Machine-learning estimates for real and hypothetical materials.

## ScRh on amorphous ZrO2
ML-r2SCAN results
remark: a learned potential made the glass; this method failed a lab check
WF_eff: 3.74 eV

## Pb$_{3}$Mg on amorphous HfSiO$_{4}$, with 7 interfacial O atoms per nm²
ML-r2SCAN results
remark: a learned potential made the glass; this method failed a lab check
WF_eff: 4.62 eV

## Sn3Pd on amorphous HfO2
ML-r2SCAN results
remark: a learned potential made the glass; this method failed a lab check
WF_eff: 4.30 eV

## largely disordered IrLu on amorphous HfO$_{2}$, with 4.5 interfacial O atoms per nm²
ML-r2SCAN results
remark: a learned potential made the glass; this method failed a lab check
WF_eff: 3.77 eV